Estimated by a model fitted to DFT

## monoclinic HfO2, interstitial F directly beside Be at an interstitial site
ML-estimated HSE06 results
remark: shallow levels aren't counted
transition level above valence band (+1/-1): 4.65 eV